Estimates for ideal, clean interfaces

film of La (001) on TaN-terminated Ta2N (10−11) (ε-Fe2N structure) | ML-predicted r2SCAN+rVV10 (remark: this method has passed no lab check, and failed one on pairs that react) | ideal work of separation (W_sep): 2.51 J/m²
tetragonal MgSiAs2 (100) covered by cubic Rb2Te (111) | ML-predicted r2SCAN+rVV10 | separation work: 0.76 J/m²
hexagonal C (0001) covered by hexagonal WC (10-11) | ML-predicted r2SCAN+rVV10 | separation work: 1.2 J/m²
hexagonal NbSi2 (10-10) covered by tetragonal Ti5Si4 (101) | ML-predicted r2SCAN+rVV10 | separation work: 3.51 J/m²
monoclinic Te2O5 (100) covered by monoclinic Y2SiO5 (11-1) | ML-predicted r2SCAN+rVV10 | separation work: 1.48 J/m²
CuAu-type NbIr (101) covered by tetragonal CuAu (001) | ML-predicted r2SCAN+rVV10 | separation work: 3.81 J/m²
spinel ZnRh2O4 (110) covered by cubic V3Sb (110) | ML-predicted r2SCAN+rVV10 (remark: this method failed a lab check: work of separation) | separation work: 5.75 J/m²
cubic Ta3Al2C (100) covered by face-centered cubic Pb (100) | ML-predicted r2SCAN+rVV10 | separation work: 2.2 J/m²
P63/mcm Ta5N6(10-10) on Cmce Bi2TeO6(010) | ML-predicted r2SCAN+rVV10 (remark: this method failed a lab check: work of separation) | separation work: 4.53 J/m²
Fm-3m Ir(111) on I4/mcm Pt3Ge(112) | ML-predicted r2SCAN+rVV10 | separation work: 3.81 J/m²
orthorhombic LaRhO3 (001) covered by orthorhombic perovskite NdRhO3 (001) | ML-predicted r2SCAN+rVV10 | separation work: 3.3 J/m²
tetragonal SrWO4 (112) covered by cubic TiW (111) [bcc (111)] | ML-predicted r2SCAN+rVV10 (remark: this method failed a lab check: work of separation) | separation work: 1.89 J/m²